Surrogate-model predictions

compound	symmetry	system	functional	result
GaAs	F-43m	interstitial W diffusion, zinc-blende, charge +3	ML-predicted r2SCAN	long-range migration barrier 1.66 eV
ZnTe	-	Pd(i) in the 0 charge state, zinc-blende	ML-estimated r2SCAN	hopping barrier for long-range diffusion 0.39 eV
LaAlO3	-	0 state of interstitial Cd atoms, rhombohedral	ML-estimated r2SCAN	activation energy for migration 0.99 eV
3C-SiC	F-43m	interstitial vanadium diffusion, singly positive	ML-predicted hybrid DFT (HSE06)	migration barrier 2.82 eV
anatase TiO2	-	Se_O-V_O pair [+2]	ML-estimated HSE06	kinetic barrier to long-range diffusion 2.17 eV
quartz-type GeO2	-	Te(i)(+6)	ML-r2SCAN	migration energy 2.06 eV
bixbyite Y2O3	-	As atom at an interstitial site in the +5 charge state	surrogate r2SCAN	diffusion barrier 2.15 eV
Al2O3	R-3c	As migration by the interstitial mechanism, corundum, charge +3	ML-r2SCAN	rate-limiting migration barrier 2.91 eV